Values estimated by a neural network for materials that may not exist (not simulated directly):

With ML-r2SCAN+rVV10, we obtain for Pmc2_1 ScAlN2(010) [wurtzite (10-10)] on a P6_3/mmc LiO(10-12) substrate (remark: this method failed a lab check) a work of separation of 2.74 J/m². Calculations on Pnma BaCO3(100) on a P6_3mc MgTe(10-10) substrate with ML-r2SCAN+rVV10 (remark: this method failed a lab check) yield a work of separation of 0.68 J/m².